{"formula": "Al", "case": "dilute Mo solute", "xc": "ML-r2SCAN", "solution energy E_sol (elemental solute reference) [eV]": -0.88}